Machine-learning estimates for possibly hypothetical materials (not calculations).

1. LiBN in Immm, No. 71, point defect v_N[0]: ML-DFT-r2SCAN change of the net moment by a vacancy 0.719 μB
2. Ba4GeO2 in Pbam, neutral O vacancy: ML-r2SCAN+rVV10 change of the net moment by a vacancy 0.004 μB
3. Ca2AuZnN in P4/mmm, neutral N vacancy: ML-DFT-r2SCAN change of the net moment by a vacancy 0.000 μB
4. Ca₁₀VO₄(PO₄)₅Cl₂ in Pm, No. 6, point defect Va_O[0]: ML-DFT-r2SCAN change of the net moment by a vacancy -0.004 μB